Machine-learning estimates, not calculations

formula & functional & remark & work of separation [J/m²] \\
\hline
P-62m Pt2Ge(10-11)/F-43m InSb(100) junction & surrogate r²SCAN+rVV10 & this method failed a lab check: work of separation & 1.7 \\
Fm-3m ThN(100)/Cmcm ZrGe2(001) junction & surrogate r²SCAN+rVV10 & - & 2.1 \\
Pt(111) on RhSi(001) (FeSi structure) & surrogate r²SCAN+rVV10 & this method has passed no lab check, and failed one on pairs that react & 3.5 \\
P63/mmc Zr(0001)/P-3m1 Ni2In3(10-10) junction & surrogate r²SCAN+rVV10 & - & 3.3 \\
Fm-3m Th(100)/Cmcm MgTi2O5(110) junction & surrogate r²SCAN+rVV10 & this method failed a lab check: work of separation & 1.7 \\
P63/m Nb3S4(11-20)/P63/mmc Re(10-10) junction & surrogate r²SCAN+rVV10 & - & 2.5 \\
R-3m RbSmSe2(0001)/P-421m BaSe3(100) junction & surrogate r²SCAN+rVV10 & - & 0.5 \\
R-3m Sr3V2O8(0001)/P-3m1 SnS2(0001) junction & surrogate r²SCAN+rVV10 & - & 0.3 \\
Pnnm PtGe2(101)/P-3m1 PtSe2(0001) junction & surrogate r²SCAN+rVV10 & - & 0.8 \\
Fm-3m TiN(100)/P63/mmc C(0001) junction & surrogate r²SCAN+rVV10 & - & 0.6 \\
P4/nmm NaMgAs(101)/I4/mmm Sr2ZnN2(001) junction & surrogate r²SCAN+rVV10 & - & 1.1 \\
Fm-3m Ir2P(110) on P63/mmc Hf(10-11) & surrogate r²SCAN+rVV10 & - & 4.9 \\
P4/mmm NbIr(101)/Fm-3m SrS(100) junction & surrogate r²SCAN+rVV10 & this method failed a lab check: work of separation & 1.1 \\
Pm-3m MgAu(111)/Pm-3m ErMg(111) junction & surrogate r²SCAN+rVV10 & - & 2.7 \\
Ca(111)/YPO4(100) & surrogate r²SCAN+rVV10 & this method failed a lab check: a work of adhesion's change between two substrates & 1.1 \\
In(101)/TaN-ended Ta2N(10−11) & surrogate r²SCAN+rVV10 & this method has passed no lab check, and failed one on pairs that react & 1.9 \\
Pnma CaTiO3(100) on Fd-3m Si(110) & surrogate r²SCAN+rVV10 & - & 2 \\
P6/mmm LaGa2(10-12)/P63/mcm Y5Si3(10-10) junction & surrogate r²SCAN+rVV10 & - & 2.2 \\
Im-3m Cs(110)/P63/mmc Nb2AlC(0001) junction & surrogate r²SCAN+rVV10 & - & 0.8 \\
Rh(001) on Ni2B(101) (CuAl2 structure) & surrogate r²SCAN+rVV10 & this method has passed no lab check, and failed one on pairs that react & 4.6 \\
Pnma TiB(001)/Pnma BaCeO3(001) junction & surrogate r²SCAN+rVV10 & this method failed a lab check: work of separation & 2.8 \\
P4/mmm MnIr(110)/Immm Ti3B4(001) junction & surrogate r²SCAN+rVV10 & - & 4 \\
P63/mmc Hf(0001)/P42/mnm SnO2(100) junction & surrogate r²SCAN+rVV10 & this method failed a lab check: work of separation & 5.6 \\
Pm-3m ScPt3(111) on I4/mmm TiAl3(112) & surrogate r²SCAN+rVV10 & - & 4.4 \\